{"compound": "Mg3Zn2Fe3Po4Te4", "space_group": "P-43m", "method": "ML-r²SCAN shifted to the HSE06 gap + SOC", "direct contribution to the absorption coefficient at 589 nm [per μm]": 20}
{"compound": "Cl11 Hf1 In2", "space_group": "Ibam", "method": "ML-r²SCAN shifted to the HSE06 gap", "direct contribution to the absorption coefficient at 589 nm [per μm]": 0}
{"compound": "TaCo2AsO6", "space_group": "R3", "method": "ML-r²SCAN+U shifted to the HSE06 gap", "direct contribution to the absorption coefficient at 589 nm [per μm]": 0}
{"compound": "Ba11 P10", "space_group": "Immm", "method": "ML-r²SCAN+rVV10 shifted to the HSE06 gap", "direct contribution to the absorption coefficient at 589 nm [per μm]": 13}